{"formula": "LaIn₂Se₄", "sg": "Cmcm", "xc": "ML-r2SCAN", "plasma frequency [eV]": 2.47}
{"formula": "Ca₂Ga₅Cu₄Ag₅Au₈", "sg": "P-4m2", "xc": "ML-r2SCAN", "plasma frequency [eV]": 5.20}
{"formula": "Ca₂Al₆Si₄AgAu", "sg": "P4/mmm", "xc": "ML-r2SCAN", "plasma frequency [eV]": 3.69}
{"formula": "Y₂FePdAl₄", "sg": "Amm2", "xc": "ML-r2SCAN", "plasma frequency [eV]": 2.89}
{"formula": "TaNi₄Ir", "sg": "F-43m", "xc": "ML-r2SCAN", "plasma frequency [eV]": 3.03}
{"formula": "Pu3Te3Cl2", "sg": "C2/m", "xc": "ML-r2SCAN+rVV10", "plasma frequency [eV]": 0.62}
{"formula": "BaSr₁₂", "sg": "I4/mmm", "xc": "ML-r2SCAN", "plasma frequency [eV]": 2.07}
{"formula": "ScCoCu₂", "sg": "I-4m2", "xc": "ML-r2SCAN", "plasma frequency [eV]": 3.53}